# Values estimated by a neural network for real and hypothetical materials (not simulated directly)

ML-r2SCAN+rVV10 run on RaMg2Sb2 [Ama2], at 300 K finished: isotopically pure lattice thermal conductivity = 2.5 W m-1 K-1
ML-r2SCAN+rVV10 run on Na2B2Ge4(GeMg)4 [P21/c], at 300 K finished: isotopically pure lattice thermal conductivity = 2.0 W m-1 K-1
ML-r2SCAN run on CoGa3Si2O10 [P21212], at 300 K finished: isotopically pure lattice thermal conductivity = 9 W m-1 K-1
ML-r2SCAN run on SrSi6N8 [Imm2], at 300 K finished: isotopically pure lattice thermal conductivity = 15 W m-1 K-1
ML-r2SCAN run on ZnCdSi2Sb4 [I-4] finished: mean κ_lat at room temperature with no phonon–isotope scattering (r2SCAN phonon BTE) = 10 W m-1 K-1
ML-r2SCAN run on TaCN3 [Pnma] finished: mean κ_lat at room temperature with no phonon–isotope scattering (r2SCAN phonon BTE) = 7 W m-1 K-1
ML-r2SCAN+rVV10 run on Mg2SnS4 [P2/m], temperature: 300 finished: mean κ_lat at room temperature with no phonon–isotope scattering (r2SCAN phonon BTE) = 3 W m-1 K-1
ML-r2SCAN+rVV10 run on Sr2CaMgTe4 [P-4m2] finished: mean κ_lat at room temperature with no phonon–isotope scattering (r2SCAN phonon BTE) = 3.1 W m-1 K-1
ML-r2SCAN run on YCuS2 [P2/m], at 300 K finished: isotopically pure lattice thermal conductivity = 2.7 W m-1 K-1
ML-r2SCAN+D4 run on La7Ta2As7O26 [Amm2] finished: mean κ_lat at room temperature with no phonon–isotope scattering (r2SCAN phonon BTE) = 1.6 W m-1 K-1
ML-r2SCAN+rVV10 run on Cs2MgGeTe4 [I-42m] finished: mean κ_lat at room temperature with no phonon–isotope scattering (r2SCAN phonon BTE) = 1.1 W m-1 K-1
ML-r2SCAN+rVV10 run on PoTe2 [P-3m1], temperature: 300 finished: mean κ_lat at room temperature with no phonon–isotope scattering (r2SCAN phonon BTE) = 2.9 W m-1 K-1
ML-r2SCAN run on NaInS2 [P63/mmc], at 300 K finished: isotopically pure lattice thermal conductivity = 2.9 W m-1 K-1
ML-r2SCAN+rVV10 run on Ca3AlP3 [Cmce], at 300 K finished: isotopically pure lattice thermal conductivity = 3.1 W m-1 K-1
ML-r2SCAN+rVV10 run on Rb2HgSnTe4 [I-42m] finished: mean κ_lat at room temperature with no phonon–isotope scattering (r2SCAN phonon BTE) = 0.7 W m-1 K-1
ML-r2SCAN run on Sc2Se2Te [C2/m], at 300 K finished: isotopically pure lattice thermal conductivity = 4 W m-1 K-1
ML-r2SCAN run on Ag15B16AtO32 [P1], at 300 K finished: isotopically pure lattice thermal conductivity = 0.7 W m-1 K-1
ML-r2SCAN+rVV10 run on CsSc4O6I [P6/mmm], at 300 K finished: isotopically pure lattice thermal conductivity = 7 W m-1 K-1
ML-r2SCAN run on Si2Ge7O18 [P4], at 300 K finished: isotopically pure lattice thermal conductivity = 18 W m-1 K-1
ML-r2SCAN run on Sc3TaO7 [C2221], at 300 K finished: isotopically pure lattice thermal conductivity = 2.9 W m-1 K-1
ML-r2SCAN run on LaCeH2Se2 [P-6m2] finished: mean κ_lat at room temperature with no phonon–isotope scattering (r2SCAN phonon BTE) = 9 W m-1 K-1
ML-r2SCAN+U run on MgMnScO4 [Imma], at 300 K finished: isotopically pure lattice thermal conductivity = 18 W m-1 K-1
ML-r2SCAN+rVV10 run on GeOSe [C2], temperature: 300 finished: mean κ_lat at room temperature with no phonon–isotope scattering (r2SCAN phonon BTE) = 3 W m-1 K-1
ML-r2SCAN run on BaSi2S5 [I-42m] finished: mean κ_lat at room temperature with no phonon–isotope scattering (r2SCAN phonon BTE) = 1.3 W m-1 K-1
ML-r2SCAN+rVV10 run on BaHgSnTe4 [Ama2], temperature: 300 finished: mean κ_lat at room temperature with no phonon–isotope scattering (r2SCAN phonon BTE) = 0.6 W m-1 K-1
ML-r2SCAN run on Tm(SeO3)F [Pnma], at 300 K finished: isotopically pure lattice thermal conductivity = 2.9 W m-1 K-1
ML-r2SCAN+rVV10 run on ThOS [P4/nmm], temperature: 300 finished: mean κ_lat at room temperature with no phonon–isotope scattering (r2SCAN phonon BTE) = 10 W m-1 K-1
ML-r2SCAN run on Be2Ge2Sb3P [C2] finished: mean κ_lat at room temperature with no phonon–isotope scattering (r2SCAN phonon BTE) = 33 W m-1 K-1
ML-r2SCAN run on H28C31I2N4O7 [Pmmn] finished: mean κ_lat at room temperature with no phonon–isotope scattering (r2SCAN phonon BTE) = 1.5 W m-1 K-1
ML-r2SCAN run on InHfTaO6 [P-31c], at 300 K finished: isotopically pure lattice thermal conductivity = 8 W m-1 K-1
ML-r2SCAN run on Ca3TiAl3P6N3 [P-1], at 300 K finished: isotopically pure lattice thermal conductivity = 6 W m-1 K-1
ML-r2SCAN run on BeZnSi2P4 [I-42m], temperature: 300 finished: mean κ_lat at room temperature with no phonon–isotope scattering (r2SCAN phonon BTE) = 54 W m-1 K-1